| Compound | Space group | Theory | Remark | Result |
|---|---|---|---|---|
| La7Fe2SiC2S3N2 | No. 8 | ML-r²SCAN | - | shear modulus 46.8 GPa |
| WC-type ZrTe (10-10) on trigonal La2O3 (0001) | - | ML-r2SCAN+rVV10 with HSE06 band edges | this method failed a lab check | electron barrier 3.17 eV |
| CdSnSb2 | Pmma | ML-r²SCAN | - | phonon-limited resistivity at 300 K 48 μΩ cm |
| amorphous Al29Te18Se53 (at.%) | - | ML-r²SCAN | a learned potential made the glass | static dielectric constant 12.2 |